Output of a DFT surrogate for real and hypothetical materials.

compound & space group & system & theory & remark & result \\
\hline
TiN(001)/Pt$_2$Si(101) & - & - & ML-r2SCAN+rVV10 & this method failed a lab check & work of separation 1.84 J/m² \\
Fm-3m Al(111) on Cmcm CsCuO(110) & - & - & ML-r2SCAN+rVV10 with HSE06 band edges & this method failed a lab check & electron barrier 1.58 eV \\
rhombohedral O$_8$Pb & R$\bar{3}$m, #166 & (10$\bar{1}$0) surface & ML-DFT-r2SCAN & - & surface energy 0.13 J/m² \\
trigonal V$_6$Ga$_2$N & P$\bar{3}$m1, #164 & (0001) surface & ML-DFT-r2SCAN & - & work function 4.62 eV \\
MgBe12C5N2 & R-3m & Al on Be's site & an ML model of the study of a defect (r2SCAN+rVV10, against HSE06's band edges) & further charges may be stable & defect's formation energy in mid-gap, under the growth that favours it 1.69 eV \\
orthorhombic ScHf & Pmma, #51 & - & ML-DFT-r2SCAN & - & resistivity at 300 K 72 μΩ cm \\
GaSb/In0.1875Al0.8125As0.9375Sb0.0625 on Ge(001) & - & - & ML-HSE06 with spin–orbit coupling & this method failed a lab check & hole barrier from the first layer into the second 1.39 eV \\
rhombohedral KSn$_2$(AsO$_4$)$_3$ & R$\bar{3}$c, #167 & - & ML-DFT-r2SCAN & - & hole mass 3.7 m_e \\
monoclinic Cd$_{13}$Tl$_6$Ge$_8$O & C2/m, #12 & - & ML-DFT-HSE06 & - & predicted band gap 0.00 eV \\
trigonal SrBiTePPb$_4$O$_{11}$ & P3m1, #156 & - & ML-DFT-r2SCAN & - & electronic permittivity 4.96 \\
HfS$_2$(0001) [P$\bar{3}$m1]/CaTiO$_3$(100) [Pnma] heterojunction & - & - & ML-r2SCAN+rVV10 with HSE06 band edges & - & valence offset (film less substrate) 0.79 eV \\
monoclinic Cu$_3$Cr$_2$IrO$_6$ & C2/m, #12 & - & ML-DFT-r2SCAN & - & mean electron effective mass 1.55 electron masses \\